ML estimates for known or invented materials (not first-principles results)

At the ML-r2SCAN+rVV10 level, monolayer Bi2Te3 on Zn(0001) shows a unrelaxed work of separation of 0.45 J/m².
At the ML-r2SCAN+rVV10 level, a Cu(100) contact to α-In$_{2}$Se$_{3}$ monolayer (tetrahedral In down) shows a unrelaxed work of separation of 0.85 J/m².
According to ML-r2SCAN+rVV10, a Bi(0001) contact to GaS monolayer has a unrelaxed work of separation of 0.21 J/m².
According to ML-r2SCAN+rVV10, a Bi(0001) contact to SnS$_{2}$ monolayer has a unrelaxed work of separation of 0.32 J/m².
At the ML-r2SCAN+rVV10 level, an Ir(100) contact to PtS$_{2}$ monolayer shows a unrelaxed work of separation of 2.19 J/m².
At the ML-r2SCAN+rVV10 level, monolayer WS2 on As(01-12) shows a unrelaxed work of separation of 0.36 J/m².
According to ML-r2SCAN+rVV10, a NiSi$_{2}$(111) contact to arsenene monolayer has a unrelaxed work of separation of 0.73 J/m².
At the ML-r2SCAN+rVV10 level, a ZrTe$_{2}$ contact to WSi$_{2}$N$_{4}$ monolayer shows a unrelaxed work of separation of 0.27 J/m².
At the ML-r2SCAN+rVV10 level, a NbS$_{2}$ contact to GeS monolayer shows a unrelaxed work of separation of 0.40 J/m².
At the ML-r2SCAN+rVV10 level, an IrO$_{2}$(110) contact to SnSe$_{2}$ monolayer shows a unrelaxed work of separation of 0.70 J/m².
According to ML-r2SCAN+rVV10, a Mg(0001) contact to SnSe$_{2}$ monolayer has a unrelaxed work of separation of 6.53 J/m².
According to ML-r2SCAN+rVV10, a Co(10$\bar{1}$0) contact to ZrS$_{2}$ monolayer has a unrelaxed work of separation of 1.79 J/m².
According to ML-r2SCAN+rVV10, a Rh(111) contact to InSe monolayer has a unrelaxed work of separation of 1.19 J/m².
According to ML-r2SCAN+rVV10, a TaS$_{2}$ contact to BiOI monolayer has a unrelaxed work of separation of 0.25 J/m².
At the ML-r2SCAN+rVV10 level, a Zn(10$\bar{1}$0) contact to ZrSe$_{2}$ monolayer shows a unrelaxed work of separation of 0.49 J/m².
At the ML-r2SCAN+rVV10 level, a Pb(110) contact to Sb$_{2}$Te$_{3}$ monolayer shows a unrelaxed work of separation of 0.47 J/m².
At the ML-r2SCAN+rVV10 level, an In(001) contact to WSe$_{2}$ monolayer shows a unrelaxed work of separation of 0.37 J/m².
At the ML-r2SCAN+rVV10 level, a W(110) contact to WSi$_{2}$N$_{4}$ monolayer shows a unrelaxed work of separation of 0.42 J/m².
At the ML-r2SCAN+rVV10 level, monolayer phosphorene on TiS2 shows a unrelaxed work of separation of 0.31 J/m².
At the ML-r2SCAN+rVV10 level, a ZrN(100) contact to InSe monolayer shows a unrelaxed work of separation of 1.70 J/m².
According to ML-r2SCAN+rVV10, monolayer ZrSe2 on 1T-TaSe2 has a unrelaxed work of separation of 0.27 J/m².
According to ML-r2SCAN+rVV10, an Ag(100) contact to GaTe monolayer has a unrelaxed work of separation of 0.63 J/m².
According to ML-r2SCAN+rVV10, an In(101) contact to WS$_{2}$ monolayer has a unrelaxed work of separation of 0.40 J/m².
According to ML-r2SCAN+rVV10, a ZrTe$_{2}$ contact to ZrS$_{2}$ monolayer has a unrelaxed work of separation of 0.24 J/m².
According to ML-r2SCAN+rVV10, monolayer BiOI on Ag(111) has a unrelaxed work of separation of 0.47 J/m².
According to ML-r2SCAN+rVV10, a Ta(111) contact to ZrSe$_{2}$ monolayer has a unrelaxed work of separation of 2.25 J/m².
According to ML-r2SCAN+rVV10, a TaS$_{2}$ contact to GeS monolayer has a unrelaxed work of separation of 0.37 J/m².
According to ML-r2SCAN+rVV10, a NiSi$_{2}$(111) contact to PbI$_{2}$ monolayer has a unrelaxed work of separation of 0.24 J/m².
According to ML-r2SCAN+rVV10, a CoSi$_{2}$(111) contact to ZrNCl monolayer has a unrelaxed work of separation of 0.27 J/m².
At the ML-r2SCAN+rVV10 level, monolayer GaSe on VTe2 shows a unrelaxed work of separation of 0.25 J/m².
At the ML-r2SCAN+rVV10 level, monolayer WSSe (S side down) on IrO2(110) shows a unrelaxed work of separation of 0.54 J/m².
According to ML-r2SCAN+rVV10, a Td-WTe$_{2}$ contact to Bi$_{2}$Te$_{3}$ monolayer has a unrelaxed work of separation of 0.25 J/m².